In place of calculations or measurements, all entries below give a machine-learned model's estimate of what the named method would yield. Some random noise has been added.

The value we adopt for the surrogate HSE06 pair binding energy (energy of the isolated neutral defects minus that of the neutral pair) of Be substituting for Ge paired with an empty Ge lattice site at nearest-neighbour distance in rutile GeO2 is about -0.79 eV.
As for the 1NN complex of a single Al interstitial with the Ti_Zn substitutional defect in ZnS (remark: all defects neutral), the binding energy with surrogate HSE06 comes out at about 1.32 eV.
This section concerns a pair of adjacent defects in 3C-SiC comprising interstitial Cl and one Co atom in an interstitial position, whose defect binding energy (pair and separate parts all uncharged, positive means bound) in surrogate HSE06 is about 2.1 eV.
For an extra Sc atom between lattice sites and the F_O substitutional defect on neighbouring sites in bixbyite In2O3, we find the surrogate HSE06 pair stabilization energy (energy saved by combining two neutral defects into a neutral complex) to be -0.9 eV.
For a pair of adjacent defects in HfO2 (P21/c) comprising interstitial Fe and the Sr_Hf substitutional defect, the surrogate HSE06 neutral complex binding energy is 5.32 eV.
Next is the first-neighbour pair formed by one Ag atom in an interstitial position and the vanadium interstitial in BN (P63/mmc), where surrogate HSE06 puts the pair binding energy (energy of the isolated neutral defects minus that of the neutral pair) at 1.0 eV.
Surrogate HSE06 puts the complex binding energy (sum of the two neutral formation energies minus that of the neutral pair) for a defect pair in SrTiO3 with Ge on the Sr sublattice next to one Mo atom in an interstitial position at about 3.4 eV.
Applied to Br on the O sublattice adjacent to a single Si atom replacing O in polar orthorhombic HfO2 (remark: all defects neutral), surrogate HSE06 gives the pairwise binding energy as 2.1 eV.
The surrogate HSE06 data give the neutral-state binding energy for a complex of one La atom in place of a host Zr atom and an extra Zn atom between lattice sites at nearest-neighbour separation in ZrO2 as 4.8 eV.
The surrogate HSE06 functional places the neutral complex binding energy for the nearest-neighbour pair of the Te-on-O substitution and one Ru atom in an interstitial position in fluorite CeO2 at -0.1 eV.
For an interstitial Zr atom and interstitial H in adjacent positions in the Si2N2O (Cmc21) lattice, the pair binding strength (energy by which the neutral pair lies below its separate neutral constituents) at the surrogate HSE06 level of theory is 2.41 eV.
The predicted binding energy (energy released when two neutral defects form a neutral pair) for Pd at a site normally held by W and a vacant W site side by side in monolayer WS2, using surrogate HSE06, is about 0.6 eV.
With surrogate HSE06, the defect-pair binding energy (all species neutral, positive for attraction) for a vacant Se site and the Bi_Se substitutional defect on neighbouring sites in monolayer MoSe2 is about 1.3 eV.
With surrogate HSE06, the neutral-pair binding energy for substitutional C on the Hf site directly beside the Nb interstitial in polar orthorhombic HfO2 is about 4.55 eV.
For Ag on the In sublattice with a vacant O site as its nearest neighbour in bixbyite In2O3, we find the surrogate HSE06 neutral-state binding energy to be 2.9 eV.
